Calculated results with some random noise added

Compound & Symmetry & Case & Theory & Remark & Result \\
\hline
3C-SiC & - & B_Si–V_Si pair with charge 0, unpaired electrons: 1 & approximate r2SCAN & - & migration barrier (in all three dimensions) 6.67 eV \\
Al2O3 & R-3c & H interstitial in the -1 charge state, corundum & approximate r2SCAN & - & migration energy (in all three dimensions) 1.75 eV \\
HfZrO4 & - & interstitially diffusing Cr, q = +3, ordered ferroelectric, unpaired electrons: 3 & approximate HSE06 & - & rate-limiting migration barrier (along [1 0 0]) 3.14 eV \\
SiO2 & P3221 & B_i carrying total charge +3, α-quartz & approximate r2SCAN & - & kinetic barrier to long-range diffusion (along [0 0 1]) 1.26 eV \\
Si & - & 0 state of Pd interstitial, diamond-cubic & approximate r2SCAN & - & migration enthalpy (in all three dimensions) 0.06 eV \\
wurtzite ZnO & - & interstitial Cu in charge state +1 & approximate r2SCAN & - & kinetic barrier to long-range diffusion (within the (0 0 1) plane) 0.65 eV \\
Al & Fm-3m & vacancy-assisted Nb on Al sites (with V_Al), fcc & approximate r2SCAN & - & hopping barrier for long-range diffusion (in all three dimensions) 1.68 eV \\
CdTe & F-43m & interstitial Ru diffusion, zinc-blende, charge 0, unpaired electrons: 2 & approximate r2SCAN & The search reached its limit of time before it had tried every likely hop, so a lower path is likelier than usual & kinetic barrier to long-range diffusion (in all three dimensions) 0.72 eV \\
Y3Al5O12 & - & C interstitial [+4], garnet & approximate r2SCAN & - & migration barrier (in all three dimensions) 1.59 eV \\
ZrO2 & P21/c & interstitial Ge atoms in charge state 0, monoclinic & approximate r2SCAN & - & long-range migration barrier (within the (1 0 0) plane) 2.49 eV \\
polar orthorhombic HfO2 & - & interstitial In in charge state +3 & approximate HSE06 & r2SCAN's barrier changed by +0.53 eV from the smaller supercell to the larger, so it may not be converged in the cell's size & migration barrier (along [0 0 1]) 2.65 eV \\
diamond & - & interstitial O with charge 0 & approximate HSE06 & - & migration enthalpy (in all three dimensions) 4.15 eV \\
ZnSe & F-43m & interstitial Hf atoms in the +4 charge state, zinc-blende & approximate HSE06 & In r2SCAN a form with the displaced host atom further from the guest, or the host further rearranged, lies up to 0.1 eV below the lowest compact form & rate-limiting migration barrier (in all three dimensions) 1.1 eV \\
AlN & P63mc & B migration by the vacancy mechanism, wurtzite, on Al's site, paired with a vacancy of Al, charge -3 & approximate HSE06 & - & energy barrier for diffusion (excluding formation) (within the (0 0 1) plane) 2.18 eV \\
fluorite CaF2 & - & Sb on interstitial sites carrying total charge -1 & approximate r2SCAN & The lowest form's or the saddle's largest moves, in the smaller cell and then in HSE06, add up to over 0.8 Å, so HSE06's value is less sure & migration enthalpy (in all three dimensions) 0.43 eV \\
InP & F-43m & interstitial Ru diffusion, zinc-blende, charge +1, unpaired electrons: 3 & approximate r2SCAN & The search reached its limit of time before it had tried every likely hop, so a lower path is likelier than usual & hopping barrier for long-range diffusion (in all three dimensions) 0.6 eV \\